Estimates from a network trained on simulations for real and hypothetical materials (not first-principles results)

ML-r²SCAN with HSE06 band edges run on AlAs (110)–ZrRh₃ interface (remark: this method failed a lab check) finished: n-SBH = 0.80 eV